compound; theory; remark; W_sep [J/m^2]
P63/mmc ScTe(10-11) on R-3c Al2O3(01-12); ML-r2SCAN+rVV10; this method failed a lab check; 1.29
P42/nmc HfO2(001) on R-3m Bi2GeTe4(0001); ML-r2SCAN+rVV10; this method failed a lab check; 0.29
P-3m1 SrZn2As2(0001) on F-43m CdTe(111)B; ML-r2SCAN+rVV10; this method failed a lab check; 0.68
strontium metasilicate (111̄) (C2/c)/gadolinium titanate (110) (Fd3̄m) interface; ML-r2SCAN+rVV10; this method failed a lab check; 0.96
Pm-3m PdCu3(110) on P63mc Ru7B3(10-10); ML-r2SCAN+rVV10; this method failed a lab check; 4.12
cesium lead chloride (100) (Pm3̄m)/zinc germanium nitride (100) (Pna2₁) interface; ML-r2SCAN+rVV10; this method failed a lab check; 1.02
HgIn(101̄4) (R3̄m)/cadmium telluride (110) (F4̄3m) interface; ML-r2SCAN+rVV10; this method failed a lab check; 0.52
Im-3m W(110) on Fddd Ag2SO4(001); ML-r2SCAN+rVV10; this method failed a lab check; 2.12
TiTc(110) (Pm3̄m)/Cu₂SiSe₃(010) (Cc) interface; ML-r2SCAN+rVV10; this method failed a lab check; 2.88
bismuth tetratitanate (100) (C2/c)/copper indium diselenide (103) (I4̄2d) interface; ML-r2SCAN+rVV10; this method failed a lab check; 0.53
P63/mmc Re(0001) on P-4m2 CdZnTe2(100) [zincblende (110)]; ML-r2SCAN+rVV10; this method failed a lab check; 1.72
Pm-3m CsCl(110) on Pm-3m LaPd3(111); ML-r2SCAN+rVV10; this method failed a lab check; 0.66
platinum dioxide (100) (Pnnm)/lithium cobalt oxide (0001) (R3̄m) interface; ML-r2SCAN+rVV10; this method failed a lab check; 1.55
strontium titanate (110) (Pm3̄m)/copper indium sulfide (101) (I4̄2d) interface; ML-r2SCAN+rVV10; this method failed a lab check; 0.86
Im-3m Fe(110) on I4/mmm Ca4P2O(001); ML-r2SCAN+rVV10; this method failed a lab check; 1.49
tantalum diboride (0001) (P6/mmm)/Pt₂Si₃(0001) (P6₃/mmc) interface; ML-r2SCAN+rVV10; this method failed a lab check; 4.10
P42/mnm MgF2(101) on R-3 MgPdF6(0001); ML-r2SCAN+rVV10; this method failed a lab check; 0.86
indium(110) (I4/mmm)/Cu₂CdGeTe₄(110) (I4̄2m) interface; ML-r2SCAN+rVV10; this method failed a lab check; 0.83
titanium aluminide (101) (P4/mmm)/Bi₄Se₃(0001) (R3̄m) interface; ML-r2SCAN+rVV10; this method failed a lab check; 1.60
P-3m1 Ag2F(01-11) on Im-3 IrP3(110), fit 2; ML-r2SCAN+rVV10; this method failed a lab check; 1.60
strontium zirconate (001) (Pnma)/cuprous ferrite (011̄2) (R3̄m) interface; ML-r2SCAN+rVV10; this method failed a lab check; 1.50
sodium(110) (Im3̄m)/yttrium disilicide (101̄0) (P6/mmm) interface, coincidence cell 2; ML-r2SCAN+rVV10; this method failed a lab check; 1.11
YPt₂(111) (Fd3̄m)/magnesium(0001) (P6₃/mmc) interface; ML-r2SCAN+rVV10; this method failed a lab check; 2.66
scandium phosphate (100) (I4₁/amd)/copper(II) sulfide (0001) (P6₃/mmc) interface; ML-r2SCAN+rVV10; this method failed a lab check; 0.62